Within ML-HSE06 with spin-orbit coupling where it matters, over all directions, Zn4B6O13 in I-43m is found to have a me* of 0.58 m_0.